Surrogate-model predictions

{"formula": "baddeleyite-type hafnium oxide", "case": "Al–O defect pair (AlHf–OHf)", "xc": "surrogate HSE", "remark": "shallow levels aren't counted", "transition level ε(-1/-2) measured from the VBM [eV]": 3.42}
{"formula": "NiSi2", "sg": "Fm-3m", "case": "Ge migration by the vacancy mechanism, fluorite-type, on Si's site, paired with a vacancy of Si", "xc": "surrogate r²SCAN", "migration barrier [eV]": 1.54}
{"formula": "TiO2", "sg": "P42/mnm", "case": "Se migration by the vacancy mechanism, rutile, on O's site, paired with a vacancy of O, charge +2", "xc": "surrogate HSE", "migration barrier [eV]": 1.85}
{"formula": "magnesium oxide (MgO)", "case": "vacancy-assisted diffusion of substitutional Ti on Mg sites, q = -1", "xc": "ML-estimated HSE", "migration barrier [eV]": 2.68}
{"formula": "wurtzite BeO", "sg": "P63mc", "case": "Ta on Be's site next to interstitial Cl", "xc": "ML-predicted HSE", "pairing energy (Ta_Be (q = +1) + Cl_i (q = -1) ⇌ (Ta_Be–Cl_i) (q = 0), energy cost of separating the pair) [eV]": 2.36}
{"formula": "zinc-blende ZnS", "sg": "F-43m", "case": "Ga on Zn's site next to Te on S's site", "xc": "ML-HSE", "pairing energy (Ga_Zn (q = -1) + Te_S (q = 0) ⇌ (Ga_Zn–Te_S) (q = -1), energy cost of separating the pair) [eV]": 0.38}
{"formula": "zinc blende boron nitride", "case": "Ca–Li defect pair (CaB–LiB)", "xc": "estimated HSE", "remark": "shallow levels aren't counted", "transition level ε(-1/-2) measured from the VBM [eV]": 2.13}
{"formula": "hafnium silicate (HfSiO4)", "sg": "No. 141", "case": "migration of the B interstitial, zircon-type, q = +1", "xc": "ML-HSE", "migration barrier [eV]": 1.29}
{"formula": "alpha-alumina", "case": "Mg–Mn defect pair (Mg_Al–Mn_i)", "xc": "ML-predicted HSE", "remark": "shallow levels aren't counted", "transition level ε(+2/+1) measured from the VBM [eV]": 2.2}
{"formula": "4H-silicon carbide", "case": "P–Sc defect pair (PSi–ScC)", "xc": "ML-predicted HSE", "pairing energy (P_Si (q = +1) + Sc_C (q = 0) ⇌ (P_Si–Sc_C) (q = +1), energy cost of separating the pair) [eV]": 1.11}
{"formula": "c-boron arsenide", "case": "C–Na defect pair (CB–NaB)", "xc": "ML-predicted HSE", "pairing energy (neutral defects, energy cost of separating the pair) [eV]": 1.84}
{"formula": "silicon (Si)", "case": "vacancy–Na defect pair (V_Si–Na_i)", "xc": "ML-estimated HSE", "remark": "shallow levels aren't counted", "transition level ε(0/-1) measured from the VBM [eV]": 0.69}
{"formula": "cubic diamond (carbon)", "case": "Te–Na defect pair (Te_C–Na_i)", "xc": "estimated HSE", "remark": "shallow levels aren't counted", "transition level ε(+2/+1) measured from the VBM [eV]": 2.01}
{"formula": "cadmium telluride (CdTe)", "case": "F–F defect pair (FTe–FTe)", "xc": "estimated HSE", "pairing energy (p-type limit, E_F = E_v, energy cost of separating the pair) [eV]": 0.23}
{"formula": "gallium nitride (GaN)", "case": "Cd–Cl defect pair (Cd_Ga–Cl_i)", "xc": "ML-HSE", "remark": "shallow levels aren't counted", "transition level ε(-1/-2) measured from the VBM [eV]": 3.01}
{"formula": "monoclinic ZrO2", "sg": "P21/c", "case": "B on Zr's site next to Nb on Zr's site", "xc": "ML-HSE", "pairing energy (B_Zr (q = 0) + Nb_Zr (q = +1) ⇌ (B_Zr–Nb_Zr) (q = +1), energy cost of separating the pair) [eV]": 0.28}